# Approximate values from a learned model

Calculations on monolayer HfS2 on NiSi2(110) with ML-r²SCAN+rVV10 yield a work of adhesion W_adh for rigid separation of 0.36 J/m^2.
With ML-r²SCAN+rVV10, we obtain for single-layer GaS/Rh(100) a work of adhesion W_adh for rigid separation of 1.46 J/m^2.
Calculations on monolayer WSi2N4 on Ag(100) with ML-r²SCAN+rVV10 yield a work of adhesion W_adh for rigid separation of 0.43 J/m^2.
Calculations on single-layer GaS/TiN(100) with ML-r²SCAN+rVV10 yield a work of adhesion W_adh for rigid separation of 0.70 J/m^2.
With ML-r²SCAN+rVV10, we obtain for single-layer SnSe/NbS2 a work of adhesion W_adh for rigid separation of 0.49 J/m^2.
Calculations on single-layer BiOCl/TiC(100) with ML-r²SCAN+rVV10 yield a work of adhesion W_adh for rigid separation of 0.33 J/m^2.
Calculations on monolayer SnS2 on Al(111) with ML-r²SCAN+rVV10 yield a work of adhesion W_adh for rigid separation of 6.66 J/m^2.
Calculations on single-layer TiS3/Cu3Au(111) with ML-r²SCAN+rVV10 yield a work of adhesion W_adh for rigid separation of 1.04 J/m^2.